A fitted model's guesses.

We ran ML-r2SCANh on MgZnSe2 (P-4m2) and found that its high-frequency relative permittivity is 5.03.
When the amorphous SiO2/HfO2 interface modified by an oxide layer of 75 at.% In and 25 at.% Dy on a cation basis is calculated with ML-r²SCAN (remark: a learned potential made the glass; this method failed a lab check; the HfO2 is largely crystalline), the ΔVt is -0.197 V.
When diffusion of interstitial K in InKO2 (#166) (ion charge: 1, path: the easiest) is calculated with ML-HSE06 on a learned potential's paths, the activation energy for migration is 0.15 eV.
We ran ML-HSE06 on Li4BaAs2 (R-3m) and found that its predicted E_gap is 1.29 eV.
We ran ML-HSE06 on Mn3Tl2Br8 (#12) and found that its predicted E_gap is 4.17 eV.
We ran ML-HSE06 on a Be-on-Al substitution in AlGaCu2Te4 (#82) (remark: further charges may be stable) and found that its (0/-) thermodynamic transition level above the valence band edge is 0.03 eV.
When non-crystalline Si0.92Zr0.08O1.13N0.58 is calculated with ML-r2SCAN+rVV10 (remark: a learned potential made the glass), the density (d) is 2.80 g/cm³.
We ran ML-r²SCAN on EuHAsO4 (#13) and found that its predicted E_gap is 0.03 eV.
When Na2Rb4O (#139) is calculated with ML-r²SCAN, the shear modulus is 3.63 GPa.
When SnInGaTeSe3 (P1) (at 300 K) is calculated with ML-r2SCAN+rVV10, the isotopically pure lattice thermal conductivity is 1.47 W/(m K).
We ran ML-r²SCAN on non-crystalline La2O3/Al2O3/Y2O3-doped SiO2 (5 mol% La2O3, 2.8 mol% Al2O3 and 2.8 mol% Y2O3) (remark: a learned potential made the glass) and found that its predicted gap with tail states is 4.60 eV.
When amorphous Si oxynitride with 41% N is calculated with ML-r²SCAN (remark: a learned potential made the glass), the static dielectric constant is 5.68.
When non-crystalline S53Hf27In20 is calculated with ML-r²SCAN (remark: a learned potential made the glass), the static dielectric constant is 21.8.
We ran ML-r²SCAN on ScInTeO6 (#163) (remark: without LO-TO splitting) and found that its maximum zone-center phonon frequency (no LO-TO splitting) is 727 cm-1.
We ran an ML model of a learned potential on amorphous Si83Y12Ta5 oxynitride with 28% N and found that its mass per unit volume is 3.17 g/cm³.
When the Rh (111)–ML WSe2 interface is calculated with ML-r2SCAN+rVV10 with HSE06 band edges (remark: this method failed a lab check), the Schottky barrier height for electrons is 0.98 eV.
We ran ML-r²SCAN on SnSiF6 (P-1) (at 300 K) and found that its isotopically pure lattice thermal conductivity is 1.30 W/(m K).
We ran ML-r²SCAN on CdCsP (#63) and found that its static εr is 11.7.
We ran ML-r²SCAN on a crystalline TaWN2 gate on amorphous HfO2, with 4.5 interfacial O atoms per nm² (remark: a learned potential made the glass; this method failed a lab check) and found that its effective work function (EWF) is 4.66 eV.
We ran ML-r2SCAN+rVV10 on a hexagonal YCu5 (0001)/4H SiC (10-10) junction (remark: this method failed a lab check) and found that its W_sep is 3.28 J/m2.
We ran ML-DD-RSH-CAM on interstitial Al in Al2GaCuO5 (#156) (remark: further charges may be stable) and found that its (+/0) thermodynamic transition level above the valence band edge is 3.89 eV.
We ran ML-r2SCAN+rVV10 on the (210) surface of OsS2 (Pa-3) and found that its specific surface energy is 2.11 J/m2.
When amorphous Ga12Ge10S78 is calculated with an ML model of a learned potential, the mass per unit volume is 2.44 g/cm³.
We ran ML-r2SCAN+rVV10 with HSE06 band edges on an Al-on-B substitution in boron nitride (#194) (remark: further charges may be stable) and found that its (+/0) thermodynamic transition level above the valence band edge is 0.41 eV.